Compound & Symmetry & Method & Specific heat capacity at constant volume c$_V$ (T = 298 K) [J/g·K] \\
\hline
Nb2O3(CO3)2 & C2/m & ML-r²SCAN & 0.579 \\
Cu$_3$HgS$_4$ & P-43m & ML-r²SCAN & 0.355 \\